Calculated results with some random noise added

[approximate hybrid DFT (HSE06)] HfO2 [Pca21], C on O's site (remark: the host may rearrange around C_O(+4)): transition level above valence band (+4/+3) = 3.26 eV
[approximate hybrid DFT (HSE06)] CuAu-I ordered InGaAs2, vacancy-S pair (V_As–S_As), an ordered alloy: binding energy (positive if they attract) (S_As(+1) + v_As(+1) → S_As–v_As(+2)) = -0.05 eV